Machine-learning estimates, not calculations

* zinc-blende GaAs, F_As substitution beside Cu in place of one Ga atom: ML-estimated HSE06 binding energy of the complex formed via Cu_Ga(-2) + F_As(0) → Cu_Ga–F_As(-2) 0.82 eV
* cubic Y2O3 (Ia-3), Cl on O's site next to N on O's site: surrogate HSE06 (remark: shallow levels aren't counted) CBM-referenced depth of ε(-1/-2) 0.11 eV
* polar orthorhombic HfO2, Fe interstitial with the Ta-on-Hf substitution as its nearest neighbour: ML-HSE06 defect-pair binding energy for Ta_Hf(-5) + Fe_i(-2) → Ta_Hf–Fe_i(-7) 0.02 eV
* quartz-type GeO2, single Al atom replacing Ge adjacent to Cl occupying one O site: surrogate HSE06 (remark: shallow levels aren't counted) transition level above valence band (+2/+1) 0.09 eV